{"formula": "orthorhombic Ge1 Mn1 O4", "sg": "Cmmm", "case": "at 300 K", "xc": "ML-r2SCAN+U", "percentage of lattice thermal conductivity from wave-like tunnelling": 0.6}
{"formula": "orthorhombic Cs1 O8 Ta3", "sg": "Pmm2", "case": "at 300 K", "xc": "ML-r²SCAN", "percentage of lattice thermal conductivity from wave-like tunnelling": 14.4}
{"formula": "SrSn2O3", "sg": "Pnma", "case": "at 300 K", "xc": "ML-r²SCAN", "percentage of lattice thermal conductivity from wave-like tunnelling": 4.7}
{"formula": "tetragonal F8 O2 Ra1 V2", "sg": "I4_1/acd", "case": "at 300 K", "xc": "ML-r2SCAN+rVV10", "percentage of lattice thermal conductivity from wave-like tunnelling": 28.6}